## orthorhombic F14FeKMnNa in Pnma
ML-PBEsol+U results
optical dielectric constant: 2.76

## monoclinic MgO4Ti2 in P2_1/c
ML-r2SCANh results
optical dielectric constant: 4.89

## monoclinic B5LiO10Sn2 in P2_1/m
ML-r²SCAN results
optical dielectric constant: 3.40

## rhombohedral Cu2Hf3Ir3Sb3Sc2Sn2 in R3m
ML-r²SCAN results
ε_∞ (r2SCAN): 17.7

## RaTa4O11 in P6322
ML-r²SCAN results
optical dielectric constant: 4.80

## orthorhombic Ag4F12O3Se3Tl2 in Ibam
ML-HSE results
optical dielectric constant: 2.89

## MnAl2Zn3Te5S4 in P-43m
ML-r2SCAN and r2SCAN+rVV10 results
optical dielectric constant: 7.22

## monoclinic EuFe3MgO10Sr3 in Cc
ML-HSE results
optical dielectric constant: 4.23

## orthorhombic Gd6MoO12 in Cmmm
ML-HSE06, on the structure from r2SCAN results
ε_∞ (HSE06): 4.29

## triclinic As2CuMg2O8 in P-1
ML-HSE results
optical dielectric constant: 2.97

## Ag2Mg3Cl8 in C2/m
ML-r²SCAN results
optical dielectric constant: 2.97

## rhombohedral ClCs4F15Ga2 in R-3m
ML-r²SCAN results
optical dielectric constant: 2.23

## trigonal AsBBe2OSe in P3m1
ML-r²SCAN results
ε_∞ (r2SCAN): 6.33

## monoclinic Al3H2O10Sc3 in P2_1
ML-r²SCAN results
optical dielectric constant: 3.67

## monoclinic Co2O16SSi4W in P2_1/m
ML-HSE results
optical dielectric constant: 2.83

## orthorhombic F9Mo8Se3Te4 in Pbcm
ML-r2SCAN and r2SCAN+rVV10 results
optical dielectric constant: 8.7